Machine-learning estimates, not calculations

Formula & Case & Method & Remark & Ε(+3/+2) measured down from the conduction band edge [eV] \\
\hline
α-Al2O3 & Be_Al-Cl_O complex & ML-predicted HSE06 & shallow levels aren't counted & 8.07 \\